Estimates for ideal, clean interfaces

We ran ML-predicted r²SCAN+rVV10 on Mg4Ta2O9(0001) with an AcCl3(10-10) overlayer and found that its work of separation W_sep is 0.29 J m-2.
We ran ML-predicted r²SCAN+rVV10 on InGaAs2(001) [zincblende (100)] with a Ni3Sn4(001) overlayer (remark: this method failed a lab check: work of separation) and found that its work of separation W_sep is 1.31 J m-2.
When Fm-3m ZrB12(110) on Im-3m W(110) is calculated with ML-predicted r²SCAN+rVV10, the work of separation W_sep is 5.53 J m-2.
When Al2TiO5(010) with a Zr2Se(110) overlayer is calculated with ML-predicted r²SCAN+rVV10 (remark: this method failed a lab check: work of separation), the work of separation W_sep is 2.07 J m-2.
We ran ML-predicted r²SCAN+rVV10 on ZnAl2Se4(001) with a NdPt2(100) overlayer (remark: this method failed a lab check: work of separation) and found that its work of separation W_sep is 2.01 J m-2.
We ran ML-predicted r²SCAN+rVV10 on Pnma Ni2Si(001) on C2/c Nb2O5(100) (remark: this method failed a lab check: work of separation) and found that its work of separation W_sep is 1.33 J m-2.
We ran ML-predicted r²SCAN+rVV10 on SrGa4(112) with a δ-NbN(100) overlayer and found that its work of separation W_sep is 1.44 J m-2.
We ran ML-predicted r²SCAN+rVV10 on ZrSe3(001) with a ZnO(11-20) overlayer and found that its work of separation W_sep is 0.42 J m-2.
When Mo3Te4(10-11) with a δ-NbN(100) overlayer is calculated with ML-predicted r²SCAN+rVV10, the work of separation W_sep is 1.32 J m-2.
We ran ML-predicted r²SCAN+rVV10 on AlB2(10-12) with a Ti8C5(01-12) overlayer and found that its work of separation W_sep is 3.58 J m-2.
We ran ML-predicted r²SCAN+rVV10 on La2O2S(0001) with an AuBr(001) overlayer and found that its work of separation W_sep is 0.24 J m-2.
When Pm-3m SrTl(110) on F-43m BAs(110) is calculated with ML-predicted r²SCAN+rVV10 (remark: this method failed a lab check: work of separation), the work of separation W_sep is 1.37 J m-2.
When Pnma YAlO3(100) on P42/mnm GeO2(110) is calculated with ML-predicted r²SCAN+rVV10, the work of separation W_sep is 0.96 J m-2.
When Pt(100) with a V3Sn(100) overlayer is calculated with ML-predicted r²SCAN+rVV10, the work of separation W_sep is 5.34 J m-2.
When Ru(0001) in contact with rutile-type TiO2(100) is calculated with ML-predicted r²SCAN+rVV10 (remark: this method failed a lab check: a work of adhesion's change between two substrates), the work of separation W_sep is 1.32 J m-2.
We ran ML-predicted r²SCAN+rVV10 on Pbcn Mo2C(111) on Pna21 BeSiN2(010) (remark: this method failed a lab check: work of separation) and found that its work of separation W_sep is 2.56 J m-2.